According to ML-r2SCAN+rVV10, Mn$_{12}$H$_{18}$Cl$_2$N$_2$PdS (P$\bar{1}$, no. 2) has a theoretical density of 3.62 g/cm³. At the ML-HSE06 level, SnZr$_7$O$_{16}$ (Pmmm, no. 47) shows a theoretical density of 5.99 g/cm³. According to ML-r²SCAN, SrIr2Sb2 (I4/mmm) has a theoretical density of 10.5 g/cm³. At the ML-r2SCAN+rVV10 level, ZnGaAlTe3S (Pmn21) shows a theoretical density of 4.88 g/cm³. According to ML-r²SCAN, CdInAsTe (Pmn2$_1$, no. 31) has a theoretical density of 5.60 g/cm³. At the ML-r²SCAN level, Ba$_2$V$_6$ZnGeIrPd$_2$ (P1, no. 1) shows a theoretical density of 7.19 g/cm³. At the ML-r²SCAN level, Rb$_2$UTiO$_6$ (Fm$\bar{3}$m, no. 225) shows a theoretical density of 6.64 g/cm³. At the ML-r²SCAN level, ZrZn2Pt9 (P4/mmm) shows a theoretical density of 18.0 g/cm³. At the ML-PBEsol level, Mn$_4$AlB$_4$ (Immm, no. 71) shows a theoretical density of 6.42 g/cm³. At the ML-r²SCAN level, MnAl6Ni12Pt2O3 (I4/mmm) shows a theoretical density of 8.41 g/cm³. According to ML-r²SCAN, ordered Sr$_{0.5}$Ca$_{0.5}$La (P4mm, no. 99) has a theoretical density of 3.77 g/cm³. According to ML-r2SCAN+rVV10, CoTa$_2$Ga$_5$ (Cmcm, no. 63) has a theoretical density of 10.6 g/cm³. At the ML-r2SCAN+rVV10 level, NiV$_2$S$_5$ (Cmcm, no. 63) shows a theoretical density of 3.71 g/cm³. According to ML-r²SCAN, Ce$_3$AlSn$_7$Pd$_8$ (P4/mmm, no. 123) has a theoretical density of 8.79 g/cm³. According to ML-r²SCAN, Rb$_6$BAuO$_4$ (C2, no. 5) has a theoretical density of 4.02 g/cm³. According to ML-r²SCAN, PdRu2 (Immm) has a theoretical density of 12.4 g/cm³.